Machine-learning estimates, not calculations

1. orthorhombic FeAl3Si2(001)/cubic TiN(100) interface: ML-estimated r2SCAN+rVV10 work of interfacial separation 2.12 J/m²
2. fcc Pb(100)/hexagonal Ru(10-10) interface: ML-estimated r2SCAN+rVV10 work of interfacial separation 2.74 J/m²
3. cubic TaIr3(111)/rhombohedral B13C2(0001) interface: ML-estimated r2SCAN+rVV10 work of interfacial separation 5.59 J/m²
4. hexagonal ScB2(10-11)/hexagonal NbN(10-11) interface: ML-estimated r2SCAN+rVV10 work of interfacial separation 2.98 J/m²
5. B2 PrMg(100)/monoclinic Zn2V2O7(110) interface: ML-estimated r2SCAN+rVV10 (remark: this method failed a lab check: work of separation) work of interfacial separation 3.3 J/m²
6. Fm-3m Pd(110) on P63/mmc RhTe(10-10): ML-estimated r2SCAN+rVV10 work of interfacial separation 2.54 J/m²
7. hexagonal WSe2(0001)/cubic CaO(100) interface: ML-estimated r2SCAN+rVV10 work of interfacial separation 0.4 J/m²
8. L21 Co2MnSn(100)/NaCl-type NdSb(100) interface: ML-estimated r2SCAN+rVV10 work of interfacial separation 2.47 J/m²